amorphous Zn0.6Sc0.4O1.2/Ga2AsSb insulator-semiconductor interface
functional: ML-r2SCAN with hybrid band edges
remark: a learned potential made the glass; this method failed a lab check
conduction band offset (barrier for electrons): 1.14 eV

amorphous Si0.8Sc0.2O1.16N0.5/1L-WSe2 insulator-semiconductor interface
functional: ML-r2SCAN with hybrid band edges
remark: a learned potential made the glass; this method failed a lab check
conduction band offset (barrier for electrons): 1.73 eV

amorphous B0.9Nd0.1O1.29N0.14/InAs insulator-semiconductor interface
functional: ML-r2SCAN with hybrid band edges
remark: a learned potential made the glass; this method failed a lab check; 4f levels left out
conduction band offset (barrier for electrons): 4.94 eV

amorphous Si0.7Tm0.3O1.85/4H-SiC insulator-semiconductor interface
functional: ML-r2SCAN with hybrid band edges
remark: a learned potential made the glass; this method failed a lab check; 4f levels left out
conduction band offset (barrier for electrons): 2.05 eV